formula & theory & remark & result \\
\hline
amorphous Y0.7Ga0.3O1.5 on monolayer MoS2 & ML-r2SCAN with hybrid band edges & a learned potential made the glass; this method failed a lab check & conduction-band edge of Y$_{0.7}$Ga$_{0.3}$O$_{1.5}$ above that of MoS$_{2}$ 2.8 eV \\
amorphous Ho0.6Sc0.4O1.5 on GaN & ML-r2SCAN with hybrid band edges & a learned potential made the glass; this method failed a lab check; 4f levels left out & conduction-band edge of Ho$_{0.6}$Sc$_{0.4}$O$_{1.5}$ above that of GaN 1.5 eV \\
amorphous Si0.7Nd0.3O1.85 on 3C-SiC & ML-r2SCAN with hybrid band edges & a learned potential made the glass; this method failed a lab check; 4f levels left out & conduction-band edge of Si$_{0.7}$Nd$_{0.3}$O$_{1.85}$ above that of 3C-SiC 3.3 eV \\
amorphous Si1O0.44N1.04 on monolayer WS2 & ML-r2SCAN with hybrid band edges & a learned potential made the glass; this method failed a lab check & conduction-band edge of Si$_{1}$O$_{0.44}$N$_{1.04}$ above that of WS$_{2}$ 1.9 eV \\